Formula, Theory, Remark, Result
"InGaP (81.25% In)/AlP heterojunction, coherently strained to (001)-oriented GaAs₀.₈₇₅Sb₀.₁₂₅", ML-HSE06 with spin–orbit coupling, this method failed a lab check, CBO (AlP − In₀.₈₁₂₅Ga₀.₁₈₇₅P) -0.18 eV
"Ge/MgS₀.₃₇₅Se₀.₄₃₇₅Te₀.₁₈₇₅ heterojunction, coherently strained to (001)-oriented GaAs", ML-HSE06 with spin–orbit coupling, this method failed a lab check, CBO (MgS₀.₃₇₅Se₀.₄₃₇₅Te₀.₁₈₇₅ − Ge) 0.36 eV